Approximate values from a learned model for known or invented materials (not calculations)

ML-r²SCAN+U predicts that As4BaMn2O14 in P-1 has a transverse contraction ratio of 0.256.